Estimated by a model fitted to DFT

When Fm-3m Co2FeAl(111)/P6_3mc InN(10-10) is calculated with ML-r2SCAN+rVV10 (remark: this method failed a lab check: work of separation), the work of separation per unit area is 2.57 J/m^2.